Wherever a method is named below, the value is a machine-learned estimate of what it would give, not a calculation or measurement. Some random noise has been added.

The surrogate HSE06 functional places the trap binding energy (last interstitial only, all species neutral, positive if trapped) for a complex of one vacancy and four P on adjoining lattice sites in silicon with one C atom in an interstitial position attached at 0.56 eV.
For Bi occupying one Si site adjacent to F on the Si sublattice in SiGe, ordered as zinc blende (the real alloy is random), the neutral binding energy (referenced to the two isolated neutral defects, positive if pairing is favoured) at the surrogate HSE06 level of theory is 0.78 eV.
If surrogate HSE06 is used for the Zr_i defect as a nearest neighbour of S on a host lattice site in germanium, the resulting binding energy (drop in energy from two distant neutral defects to one neutral pair) is 1.93 eV.
Estimated binding energy (cost of moving the two defects far apart, all species neutral) for a substitutional Mo atom as a nearest neighbour of an extra Pd atom between lattice sites in silicon (surrogate HSE06): 2.6 eV.
The surrogate HSE06 binding energy (drop in energy from two distant neutral defects to one neutral pair) for the first-neighbour pair formed by the As-on-Si substitution and the Nb interstitial in silicon is 0.3 eV.
Applied to a single Br atom replacing Si in the first coordination shell of an interstitial Co atom in SiGe, ordered as zinc blende (the real alloy is random), surrogate HSE06 gives the binding energy (separated minus paired, all defects neutral) as about 1.4 eV.
In this work, the defect-pair binding energy for substitutional Re on the Si site in the first coordination shell of a single Cr interstitial in SiGe, ordered as zinc blende (the real alloy is random) (remark: all defects neutral) at the surrogate HSE06 level is 2.4 eV.
Within the surrogate HSE06 approximation, the neutral-state binding energy for SiGe (F-43m) containing P at a site normally held by Si and one Ag atom in an interstitial position as nearest neighbours takes the value 0.6 eV.
System: interstitial Cr held at the dopant-decorated vacancy Mg2V in silicon (remark: all defects neutral); functional: surrogate HSE06; stepwise interstitial binding energy: about 2.1 eV.
Entry for the Pt interstitial with S occupying one Ge site as its nearest neighbour in SiGe (F-43m): surrogate HSE06 complex binding energy (sum of the two neutral formation energies minus that of the neutral pair) = about 1.4 eV.
The table lists the surrogate HSE06 pairwise binding energy for one In atom in place of a host Ge atom in the first coordination shell of the Mo-on-Ge substitution in Ge (remark: all defects neutral) as about -0.2 eV.
For a system consisting of a complex of one vacancy and one Ga and three Bi on adjoining lattice sites in Ge (Fd-3m), the surrogate HSE06 total association energy (energy released when the vacancy and all dopants come together, all species neutral) is 5.5 eV.
